Approximate values from a learned model for real and hypothetical materials:

TlMg2In2Cl7 (#12)
functional: ML-r2SCAN+rVV10
hole mass: 1.6 m_e

C15H13ClN4O (P-1)
functional: ML-r2SCAN+rVV10
hole mass: 9 m_e

film of CuZn(110) on CaO(110)
functional: ML-r2SCAN+rVV10 with HSE06 band edges
electron barrier: 2.1 eV

amorphous Ti–Ge–Hf–La–O (13.2 at.% Ti, 10.5 at.% Ge, 7.4 at.% Hf, 2.7 at.% La and 66.2 at.% O)
functional: ML-r2SCAN with HSE06's shift
remark: a learned potential made the glass; this method failed a lab check
predicted Tauc gap: 4.4 eV